Machine-learning estimates, not calculations

TiRe(100) grown on Mo(100) | ML-predicted r2SCAN+rVV10 | work of separation W_sep 8.7 J m-2